Approximate values: calculated results with some random noise added.

Note that the approximate hybrid DFT (HSE06) metastable E_c − ε(1+/0) for interstitial Cu in α-quartz SiO2 (P3221) is about 1.43 eV.
Using approximate hybrid DFT (HSE06), we find that the metastable E_c − ε(3−/4−) for F on O's site next to P on Si's site in HfSiO4 (I41/amd) is 1.91 eV.
Property: metastable E_c − ε(4+/3+); system: a N dopant on an O site adjacent to interstitial H in anatase (TiO2); approximate hybrid DFT (HSE06) value: about 1.5 eV.
Checked the approximate hybrid DFT (HSE06) metastable E_c − ε(1−/2−) for a F dopant on an O site adjacent to a N dopant on an O site in ZrSiO4 (I41/amd) (remark: the host may rearrange around F_O–N_O(-2)) and got about 0.6 eV.
The value we adopt for the approximate hybrid DFT (HSE06) metastable E_c − ε(4+/3+) of a Ba dopant on a Hf site adjacent to a C dopant on an O site in baddeleyite-type HfO2 (remark: the host may rearrange around Ba_Hf–C_O(+4); Ba_Hf–C_O(+4) may not be converged) is 2.85 eV.
We report the approximate hybrid DFT (HSE06) metastable E_c − ε(0/1−) for a Mg dopant on a Hf site adjacent to a Zr dopant on a Hf site in monoclinic HfO2 as about 4.02 eV.
System: a Ga dopant on an Al site adjacent to a Ge dopant on an Al site in alpha-Al2O3 (remark: some electrons of Ga_Al–Ge_Al(-3) may be the host's own); functional: approximate hybrid DFT (HSE06); metastable E_c − ε(2−/3−): about 0.4 eV.
Checked the approximate hybrid DFT (HSE06) metastable E_c − ε(1−/2−) for an Al dopant on a Hf site adjacent to a vacant O site in HfO2 (Pca21) and got about 0.62 eV.
What does approximate hybrid DFT (HSE06) give for the metastable E_c − ε(1+/0) of a Mg dopant on a Ga site adjacent to a S dopant on an O site in beta-Ga2O3 (C2/m)? about 1.32 eV.
Property: metastable E_c − ε(1−/2−); system: a Si dopant on a Sc site adjacent to a Si dopant on a Sc site in C-type Sc2O3; approximate hybrid DFT (HSE06) value: 1.46 eV.
According to approximate hybrid DFT (HSE06), the metastable E_c − ε(1+/0) for a Be dopant on a Ga site adjacent to a Be dopant on a Ga site in wurtzite GaN (P63mc) (remark: the host may rearrange around Be_Ga–Be_Ga(+1)) equals 2.7 eV.
With the approximate hybrid DFT (HSE06) functional, the metastable E_c − ε(1+/0) for a C dopant on an Al site adjacent to a Ga dopant on an Al site in α-Al2O3 (R-3c) works out to 3.5 eV.
The approximate hybrid DFT (HSE06) data give the metastable E_c − ε(3+/2+) for a F dopant on an O site adjacent to a S dopant on an O site in monoclinic Ga2O3 as about 2.49 eV.
